ML estimates:

Task: estimate the ML-hybrid DFT (HSE06) result for Al5S3N3(010) surface [Pmm2] (from the bulk band edges).
Answer: electron affinity χ 2.87 eV

Q: What does ML-r2SCAN+rVV10 give for P4/nmm BaZrN2(001) on P-3m1 Ge2Sb2Te5(0001)?
A: The minimum distance across the interface d_min is 3.53 Å.

Q: What does ML-r2SCAN+rVV10 give for the (110) surface of ZnO [F-43m]?
A: The predicted energy gap at the surface is 1.07 eV.

Q: What does ML-r2SCAN shifted to the HSE06 gap give for K2SrSmAg4S12 [P21]?
A: The Abbe number is 8.5.